Approximate values from a learned model.

We ran ML-r2SCAN meta-GGA on K3Gd2P3O12 [C2/c, No. 15] and found that its bulk elastic modulus is 74 GPa. When the hydrogen interstitial in Sr12Al3GaN12 [Cmce, No. 64] (at the chemical potential limit most favorable to the defect) is calculated with ML-r2SCAN+rVV10 with HSE06 band edges (remark: further charges may be stable), the ΔH_f (E_F = E_VBM + E_g/2) is 0.11 eV. When a film of CoAl(110) on LaAlO3(11−20) is calculated with ML-r2SCAN+rVV10 with HSE06 band edges, the E_c − E_F at the interface is 1.56 eV. We ran ML-r2SCAN+rVV10 with HSE06 band edges on aluminum at the magnesium position in MgCd3Te4 [I-42m, No. 121] (remark: further charges may be stable) and found that its (1+/0) charge transition level above the VBM is 1.99 eV.